# Properties predicted by machine learning for materials that may not exist

ML-r2SCAN with hybrid band edges gives a-Mg0.9Ge0.1O1.1 on a 4H-SiC substrate (remark: a learned potential made the glass; this method failed a lab check) a barrier height for electrons going from 4H-SiC to Mg0.9Ge0.1O1.1 of -0.2 eV.

ML-r2SCAN with hybrid band edges gives a-Al0.9Y0.1O0.91N0.39 on an InGaAs2 substrate (remark: a learned potential made the glass; this method failed a lab check) a barrier height for electrons going from InGaAs2 to Al0.9Y0.1O0.91N0.39 of 2.6 eV.

ML-r2SCAN with hybrid band edges gives a-Zr0.9Sn0.1O2 on a 4H-SiC substrate (remark: a learned potential made the glass; this method failed a lab check) a barrier height for electrons going from 4H-SiC to Zr0.9Sn0.1O2 of 0.1 eV.

ML-r2SCAN with hybrid band edges gives a-Zn0.7Ti0.3O1.3 on a 4H-SiC substrate (remark: a learned potential made the glass; this method failed a lab check) a barrier height for electrons going from 4H-SiC to Zn0.7Ti0.3O1.3 of -0.6 eV.